Machine-learning estimates, not calculations

CuAu(110)/AlAs(111)A junction; estimated r2SCAN+rVV10 (remark: this method failed a lab check: work of separation); work of separation 1.6 J/m²